Approximate values from a learned model for possibly hypothetical materials (not simulated directly):

ML-r²SCAN with HSE06 band edges run on AgHg2GaS4 (Pmn21), Hg on Ag's site (remark: further charges may be stable) finished: trap level Et − Ev (1+/0) = 1.32 eV
ML-r²SCAN with HSE06 band edges run on Ca3Al2Sb4 (C2/c), Sb vacancy (remark: further charges may be stable) finished: trap level Et − Ev (1+/0) = 0.43 eV
ML-HSE06 run on AsPSe3 (Pnn2, #34), phosphorus-on-arsenic antisite (P_As) (remark: further charges may be stable) finished: trap level Et − Ev (1+/0) = 0.15 eV
ML-DD-RSH-CAM run on Tl2ThTe3 (Pnma, #62), nitrogen atom occupying a tellurium lattice site (N_Te) (remark: further charges may be stable) finished: trap level Et − Ev (1+/0) = 0.01 eV
ML-HSE06 run on RbAuH4 (C2/c), interstitial H (remark: further charges may be stable) finished: trap level Et − Ev (1+/0) = 2.70 eV
ML-HSE06 run on ZnScRhO4 (Cmcm, #63), yttrium atom occupying a zinc lattice site (Y_Zn) (remark: further charges may be stable) finished: trap level Et − Ev (1+/0) = 2.28 eV
ML-r²SCAN with HSE06 band edges run on Be2TeO (I-42d, #122), tellurium vacancy defect (Vac_Te) (remark: further charges may be stable) finished: trap level Et − Ev (1+/0) = 1.91 eV
ML-r²SCAN with HSE06 band edges run on CsB7O10(OH)2 (C2/c, #15), interstitial boron (B_i) (remark: further charges may be stable) finished: trap level Et − Ev (1+/0) = 4.47 eV
ML-r²SCAN with HSE06 band edges run on CaAl2O4 (P2_1/m, #11), chlorine atom occupying an oxygen lattice site (Cl_O) (remark: further charges may be stable) finished: trap level Et − Ev (1+/0) = 6.04 eV
ML-r²SCAN with HSE06 band edges run on In3ScO6 (Ia-3, #206), scandium vacancy defect (Vac_Sc) (remark: further charges may be stable) finished: trap level Et − Ev (1+/0) = 1.28 eV
ML-DD-RSH-CAM run on BaGe2As2 (Pnma), Al on Ge's site (remark: further charges may be stable) finished: trap level Et − Ev (1+/0) = 0.01 eV
ML-r²SCAN+rVV10 with HSE06 band edges run on BiI3S4 (Cc, #9), interstitial bismuth (Bi_i) (remark: further charges may be stable) finished: trap level Et − Ev (1+/0) = 1.51 eV
ML-HSE06 run on KLi2PSe4 (I-42m, #121), potassium vacancy defect (Vac_K) (remark: further charges may be stable) finished: trap level Et − Ev (1+/0) = 0.14 eV
ML-r²SCAN with HSE06 band edges run on LuTaO4 (I41/a), interstitial Ta (remark: further charges may be stable) finished: trap level Et − Ev (1+/0) = 4.67 eV
ML-r²SCAN+rVV10 with HSE06 band edges run on KLi2Sb (Fm-3m, #225), antimony vacancy defect (Vac_Sb) (remark: further charges may be stable) finished: trap level Et − Ev (1+/0) = 1.49 eV
ML-HSE06 run on ordered Cd0.8Zn0.2Te (R3m, #160), nickel atom occupying a zinc lattice site (Ni_Zn) (remark: further charges may be stable) finished: trap level Et − Ev (1+/0) = 0.01 eV